Properties predicted by machine learning for possibly hypothetical materials (not calculations)

When Ba2MoO5 (#108) is calculated with ML-r2SCAN, the r2SCAN electronic dielectric constant is 3.58.